Surrogate-model predictions

I41/amd Sn(101)/R-3m RbLaO2(10-14)
functional: surrogate r²SCAN+rVV10
remark: this method failed a lab check: work of separation
work of separation (WoS): 0.6 J/m2

Fm-3m ThN(111)/Pnma Ru4Si3(001)
functional: surrogate r²SCAN+rVV10
work of separation (WoS): 3.93 J/m2

Fm-3m LaS(100) on F-43m NbRuSb(100)
functional: surrogate r²SCAN+rVV10
remark: this method failed a lab check: work of separation
work of separation (WoS): 1.94 J/m2

Fm-3m Rh(100)/P63mc InN(11-20)
functional: surrogate r²SCAN+rVV10
remark: this method failed a lab check: work of separation
work of separation (WoS): 2.85 J/m2

R-3m Sb(01-15)/P63mc CdS(11-20)
functional: surrogate r²SCAN+rVV10
remark: this method failed a lab check: work of separation
work of separation (WoS): 0.45 J/m2

Al(001) on Ga2O3(100) (β-gallia structure)
functional: surrogate r²SCAN+rVV10
remark: this method failed a lab check: a work of adhesion's change between two substrates
interfacial cleavage energy: 0.69 J/m2

I4/mmm WSi2(001)/P4/mmm MnAl(001)
functional: surrogate r²SCAN+rVV10
work of separation (WoS): 3.99 J/m2

P4/nmm Ta2Se(001)/Fdd2 Ag2O3(010)
functional: surrogate r²SCAN+rVV10
remark: this method failed a lab check: work of separation
work of separation (WoS): 2.01 J/m2